Formula & Symmetry & Theory & Remark & Result \\
\hline
P63/mmc LaSeF(10-10) on I4/mcm Ir3Si(110) & - & ML-r²SCAN+rVV10 & this method failed a lab check & ideal work of separation (W$_{sep}$) 1.40 J m⁻² \\
Mg$_2$CuAu$_4$Sn & R$\bar{3}$m, No. 166 & ML-DFT (r2SCAN) & - & plasma energy 6.88 eV \\